Properties predicted by machine learning for known or invented materials (not first-principles results):

formula, space group, system, theory, result
Y3Ag9Sn3As2, P-62m, -, ML-r2SCAN, interband imaginary permittivity ε″ at 1.25 eV 25
Al2 La1 Pt1 Y1, P4₂/mmc, -, ML-r2SCAN, bulk modulus −V(∂P/∂V) 79 GPa
Mn3 Nb2 O13 Zr3, P1̄, at 300 K, ML-r2SCAN+U+rVV10, lattice heat diffusivity 1.6 mm²/s
Co7 Cu1 Ga2 Ir3, Cmcm, -, ML-r2SCAN, energy of cohesion 5.0 eV/atom
Cr3 Li2 Ni1 Se8, R3̄m, -, ML-r2SCAN, transverse elastic wave velocity v_t 1.9 km s⁻¹
O9 Si3 Sn1, Cc, -, ML-r2SCAN+U and HSE06, frequency of the strongest IR mode 1014 cm⁻¹
Au1 Cs1 F6, R3̄, -, ML-r2SCAN, phonon contribution to the Helmholtz free energy (T = 200 K) 22 meV atom⁻¹
Hf1 O4 Sn1, I4₁md, -, ML-r2SCAN+U, widest gap in the phonon density of states 26 cm⁻¹
Br12 Pb5 Sn1, C2/m, -, ML-r2SCAN+rVV10, gap to the next-higher conduction band 0.5 eV
In1 Mg9 Rh2, P4/mmm, -, ML-r2SCAN, average interband ε₂ between 800 and 2500 nm 42
Ga2 Se6 Zn3, R3, -, ML-r2SCAN+rVV10 and r2SCAN, energy harvesting figure of merit in the optimum orientation 0.1 GPa
La2YAs3, P-3m1, -, ML-r2SCAN+rVV10, single-crystal elastic constant C12 38 GPa